Values estimated by a neural network for real and hypothetical materials (not simulated directly):

| crystal | space group | functional | elastic constant (C33) [GPa] |
|---|---|---|---|
| CoRuAs4 (cobalt ruthenium arsenide) | P2/m | ML-DFT-r2SCAN | 348 |
| Ir-In-Bi compound Ir6InBi | P4/mmm | ML-DFT-r2SCAN | 301 |
| BaCu2GaS4 (barium copper gallium sulfide) | I-42m | ML-DFT-r2SCAN | 75 |
| La2Ag3Si | Pmm2 | ML-DFT-r2SCAN | 98 |